Approximate values from a learned model for materials that may not exist (not first-principles results).

ML-r2SCAN+rVV10 gives Hf2Pd2Rh2SeS5 (space group Pmm2) a cohesive energy of 5.40 eV atom⁻¹. ML-r²SCAN gives Y₆Ag₂S (space group P2₁/c, No. 14) a highest phonon frequency ω_max of 260 cm⁻¹.